Q: What does ML-DFT (r2SCAN) give for Mg3Ag3Au2 (Pmmm, #47)?
A: The ΔEf is -0.31 eV atom⁻¹.

Q: What does ML-r2SCAN+rVV10 give for amorphous (TiO2)0.798(ZnO)0.138(Ta2O5)0.064 (remark: a learned potential made the glass)?
A: The material density is 4.77 g cm⁻³.

Q: What does ML-r2SCAN+rVV10 give for GaRhO3 (P6_3/mmc, #194)?
A: The electron effective mass is 0.67 m₀.

Q: What does ML-DFT (r2SCAN) give for Ti6Ag2N (C2/m)?
A: The ΔEf is -0.46 eV atom⁻¹.